Compound, Space group, Functional, Birefringence value (Δn) at λ = 589 nm
Ca12As2P4I2Br3Cl, P2/m, ML-r2SCAN+rVV10 shifted to the HSE06 gap, 0.058
tetragonal Nd₅PtSe₈, "I4̄, no. 82", ML-r2SCAN+rVV10 shifted to the HSE06 gap, 0.29
orthorhombic Na₂MgPdF₈, "Cmmm, no. 65", ML-r2SCAN+U shifted to the HSE06 gap, 0.110
Cd3Cr2O8, C2, ML-r2SCAN+U shifted to the HSE06 gap, 0.32
PbTiSeO6, P-31c, ML-r2SCAN shifted to the HSE06 gap, 0.048
CaAlH5, Pnma, ML-r2SCAN shifted to the HSE06 gap, 0.050
triclinic RbNbO₃, "P1̄, no. 2", ML-r2SCAN shifted to the HSE06 gap, 0.104
triclinic Cd₃H₁₅C₆Cl₃O₁₀F₄, "P1̄, no. 2", ML-r2SCAN shifted to the HSE06 gap+SOC, 0.132